Approximate values from a learned model for possibly hypothetical materials (not first-principles results).

cubic Ti3InN (Pm-3m), (1 1 0) surface
functional: ML-r²SCAN
isotropic part of the surface stress tensor (positive for tension): 1.5 N/m

Zn2Ta2O7 (C2/m), (010) surface
functional: ML-r2SCAN+U
isotropic part of the surface stress tensor (positive for tension): 0.8 N/m

orthorhombic Ca2IrO4 (Cmmm), (1 7 1) surface
functional: ML-r²SCAN
isotropic part of the surface stress tensor (positive for tension): 0.7 N/m

hexagonal vanadium digermanide (VGe2) (P6_222), (22-43) surface
functional: ML-r²SCAN
isotropic part of the surface stress tensor (positive for tension): 1.5 N/m

orthorhombic La5Mg4CuNi2Ge4 (Immm), (0 1 1) surface
functional: ML-r²SCAN
isotropic part of the surface stress tensor (positive for tension): 0.9 N/m

trigonal RaSr2O3 (P-3m1), (10-10) surface
functional: ML-r²SCAN
isotropic part of the surface stress tensor (positive for tension): -0.1 N/m

Sn2N3 (C2/m), (20-1) surface
functional: ML-r²SCAN
isotropic part of the surface stress tensor (positive for tension): 0.9 N/m

trigonal Au3Ga4Al2 (P-3m1), (20-21) surface
functional: ML-r²SCAN
isotropic part of the surface stress tensor (positive for tension): 0.5 N/m

orthorhombic Y2Ti2Fe23MoC3 (Cmce), (1 0 0) surface
functional: ML-r²SCAN
isotropic part of the surface stress tensor (positive for tension): 1.3 N/m

tetragonal Hf3Zr4Ti6Co2Si9 (I-4), (1 0 2) surface
functional: ML-r²SCAN
isotropic part of the surface stress tensor (positive for tension): 1.5 N/m

triclinic Ni3VO5 (P-1), (-1 1 2) surface
functional: ML-r2SCAN+U
isotropic part of the surface stress tensor (positive for tension): 2.0 N/m

tetragonal Ba5Ge3 (P-42_1c), (0 0 1) surface
functional: ML-r²SCAN
isotropic part of the surface stress tensor (positive for tension): 0.3 N/m